Machine-learning estimates, not calculations

monoclinic HfO2, nearest-neighbour configuration of a single In atom replacing Hf and Mo substituting for Hf | surrogate HSE06 | binding energy (positive if they attract) (In_Hf(-1) + Mo_Hf(0) → In_Hf–Mo_Hf(-1)): 0.05 eV
3C-SiC, complex of the Pt-on-C substitution and a single As atom replacing C at nearest-neighbour separation | ML-estimated HSE06 | E_B (neutral): 0.82 eV
hexagonal La2O3 (P-3m1), P at a site normally held by La directly beside the Ba_La substitutional defect | surrogate HSE06 | neutral-state association energy: 2.95 eV
hafnon, HfSiO4, Ge on Si's site next to Na on Hf's site | ML-predicted HSE06 | binding energy (positive if they attract) (between neutral defects): 0.25 eV
cubic BN, nearest-neighbour configuration of the V_N defect and one Cu atom in place of a host B atom | estimated HSE06 | defect-pair binding energy for Cu_B(0) + v_N(+2) → Cu_B–v_N(+2): 3.93 eV
β-Si3N4, P on the Si site beside Be on the Si site | ML-predicted HSE06 | neutral binding energy: 5.06 eV
wurtzite ZnO (P63mc), Co_i defect next to Be on the Zn sublattice | surrogate HSE06 | binding energy (positive if they attract) (Be_Zn(0) + Co_i(+3) → Be_Zn–Co_i(+3)): 0.77 eV
zinc-blende InP, B at an In site beside B replacing an In atom | ML-HSE06 | binding energy with the Fermi level at the valence band's top: -0.24 eV
zinc-blende GaAs (F-43m), Al on Ga's site next to Se on As's site | surrogate HSE06 | binding energy at E_F = the conduction band's bottom: 0.03 eV
α-Al2O3, Ta substituting for Al next to an extra, interstitial Ni atom | ML-predicted HSE06 | binding energy of the pair in charge state +5: -2.37 eV
wurtzite AlN (P63mc), single As atom replacing N next to the Al monovacancy | ML-predicted HSE06 | complex binding energy for total charge +4: 6.4 eV
zinc-blende CdTe, Ag_Cd-Ag_Cd pair | surrogate HSE06 | binding energy of the pair in charge state -2: -0.28 eV
SiGe, ordered as zinc blende (the real alloy is random), one C atom in place of a host Si atom paired with an interstitial Li atom at nearest-neighbour distance | estimated HSE06 | association energy for C_Si(0) + Li_i(+1) + 2 e⁻ → C_Si–Li_i(-1): -0.06 eV
wurtzite GaN, one Zn atom in place of a host Ga atom and an interstitial O atom side by side | ML-estimated HSE06 | pair binding energy (Zn_Ga(0) + O_i(+1) → Zn_Ga–O_i(+1)): 0.96 eV
diamond-cubic Ge (Fd-3m), Zn_Ge substitution next to a Cl_i interstitial | surrogate HSE06 | energy lowering upon pairing, Zn_Ge(-2) + Cl_i(+1) → Zn_Ge–Cl_i(-1): 1.03 eV
low quartz (SiO2), extra H atom between lattice sites as a nearest neighbour of Ba on the Si sublattice | estimated HSE06 | pair binding energy (Ba_Si(-1) + H_i(+1) → Ba_Si–H_i(0)): 3.02 eV
bixbyite In2O3, Ca on In's site next to Cu on In's site | ML-predicted HSE06 | pair binding energy (Ca_In(-1) + Cu_In(-1) → Ca_In–Cu_In(-2)): -0.1 eV
zinc-blende ZnS (F-43m), substitutional Si on the Zn site immediately neighbouring In occupying one Zn site | surrogate HSE06 | binding energy evaluated at mid-gap: -0.73 eV
HfZrO4 (Pc), one F atom in place of a host O atom and one Mn atom in an interstitial position side by side, an ordered alloy | estimated HSE06 | binding energy (positive if they attract) (between neutral defects): 1.15 eV
diamond (C), substitutional S on the C site directly beside interstitial O | estimated HSE06 | Fermi-level-dependent binding energy at the valence band's top: 0.27 eV
monoclinic ZrO2, single N atom replacing O paired with Li at an interstitial site at nearest-neighbour distance | estimated HSE06 | defect-pair binding energy for N_O(-1) + Li_i(+1) → N_O–Li_i(0): 0.37 eV
alpha-quartz GeO2 (P3121), P on the Ge site next to an extra, interstitial Cu atom | estimated HSE06 | association energy for P_Ge(+1) + Cu_i(+1) → P_Ge–Cu_i(+2): -0.69 eV
tungstenite (WS2) (P63/mmc), single Cu atom replacing W immediately neighbouring Mo at a site normally held by W | surrogate HSE06 | complex binding energy for total charge -3: -0.17 eV
ceria (CeO2), vacancy left by a missing Ce atom immediately neighbouring W occupying one Ce site | ML-estimated HSE06 | binding energy of the +1 complex: 0.85 eV